Machine-learning estimates, not calculations

Compound & Space group & System & Theory & Remark & Result \\
\hline
polar orthorhombic HfO2 & Pca21 & boron substituting for hafnium adjacent to titanium substituting for hafnium (B_Hf–Ti_Hf) & ML-HSE06 hybrid DFT & - & binding energy of the complex (B_Hf^{2+} + Ti_Hf^{+} ⇌ (B_Hf–Ti_Hf)^{3+}, > 0 is attractive) 0.41 eV \\
4H-SiC & P63mc & Bi on Si's site next to Si on C's site & ML-HSE06 hybrid DFT & shallow levels aren't counted & trap level Et − Ev (+/2+) 0.08 eV \\